Estimates, from a fitted model

Each compound, then its ML-estimated Debye temperature θ_D [K]
CuSr₂SO₆ 371
AgSb2Co2 (I4/mmm) 284
Au₄Hf₃Si₄ 275
Bi₆GaSc₃O₁₅ 314
Ni₄YB₄ 562
FeSnPd2 235
NdP₂Ni₂ 412
Ge3Si2Te6 171
Hf₀.₃₄Nb₀.₆₆ 185
Al₆Co₅Cu 583
Mo₀.₉₅W₀.₀₅ 450
CoBaAsF 297
Y0.95La0.05PRh 317
Nb₁₃Dy 255
TiLaAsO 286
Cu₀.₆In₀.₂Sn₀.₁₉₄Ge₀.₀₀₆ 250
Ni₀.₇Co₀.₃S₂ 432
RbSe 150
Sr2Se3(PO)2 (I4/mmm) 222
ScMg₂Si₁.₄₉P₀.₅₁ 498
N₂NiPr 395
Ho3Au 160
Na₀.₉₉Eu₀.₀₁ 151
InBaGe₃ 243
Bi₂TmLi₃ 228
LaNi3B2 450
trigonal Pb₂Sb₁.₉P₀.₁Te₅ (P3̄m1) 155
BaCuSb 250
CeGa₄Ge₂Au 247
Hg₂CaSb₂ 158
rhombohedral Fe₂Ni₄Te₈ (R3̄) 222
SrCuSi3 448